ML-r²SCAN+rVV10 gives the Ba(110)/wolframite-type InTaO₄(010) interface (remark: this method failed a lab check) an ideal work of separation (W_sep) of 1.93 J m-2.